Properties predicted by machine learning for known or invented materials (not first-principles results)

1. ZnPdBa₂ [R3m]: ML-r2SCAN+rVV10 elastic constant (C33) 19 GPa
2. HfAgSi [P63/mmc]: ML-r2SCAN meta-GGA resistivity times mean free path along worst axis 25.8 ×10⁻¹⁶ Ω m²
3. SnZn₂SiAs₄ [I-42m]: ML-r2SCAN+rVV10 zero point energy 34.4 meV/atom
4. ScI₂S [P1]: ML-r2SCAN+rVV10 hole density of states mass 2.16 m_e
5. Al₂Ni₉Ti [P4/mmm]: ML-r2SCAN meta-GGA reflectance (450 nm) 61.5 %
6. Ge2O3S [Cm]: ML-r2SCAN+rVV10 distance to the next conduction band 1.61 eV
7. CaSnV₂O₈ [C2/m]: ML-HSE06 hybrid DFT predicted least direct gap 4.79 eV
8. Sr₆In₃Sn₁₃Ge₁₂Ir [R-3m]: ML-r2SCAN meta-GGA mean interband ε2 from 800 to 2500 nm 20.3